A fitted model's guesses for possibly hypothetical materials:

## Cu2Pt3Sc2 in #12
ML-DFT (r2SCAN) results
B: 153 GPa